Formula	Space group	System	Theory	Remark	Result
Zn₂H₃Cl₃	#5	(001) surface plane	ML-r2SCAN meta-GGA	-	surface energy 0.08 J/m2
LiHfS₂	#227	-	ML-r2SCAN+D4	-	predicted band gap 0.00 eV
V2AlC on F-terminated diamond(111)	-	-	ML-r2SCAN meta-GGA	-	interface energy -3.75 J/m²
amorphous Sn66Mg20Si14 oxide	-	-	ML-r2SCAN+rVV10	a learned potential made the glass	Young's modulus 118 GPa
Er3Bi6Br2ClO12	P1	-	ML-r2SCAN meta-GGA	-	electronic permittivity by r2SCAN 5.14
ZrSe₂ monolayer supported on Zn(10-10)	-	-	ML-r2SCAN+rVV10 with HSE06 band edges	this method failed a lab check	electron barrier 0.26 eV
ScCuTeS	#14	hydrogen interstitial defect	ML-r2SCAN with HSE06 band edges	further charges may be stable	transition level above valence band (+1/0) 0.41 eV
K₅AgSb₂	#166	-	ML-r2SCAN+rVV10	-	formation energy -0.51 eV/atom
amorphous Si42Mg26La16Al16 oxide	-	-	ML-r2SCAN meta-GGA	a learned potential made the glass	formation energy -3.12 eV/atom
SrZrGe₂O₇	#5	-	ML-r2SCAN meta-GGA	-	hole mass 3.19 m_e
Ag8Mo8O17	C2/m	-	ML-r2SCAN meta-GGA	-	plasma frequency 1.73 eV
BaCaLa2SnO7	P21/c	Ca and La on each other's sites, charge: 0	ML-r2SCAN meta-GGA	-	energy to exchange two nearby atoms 0.78 eV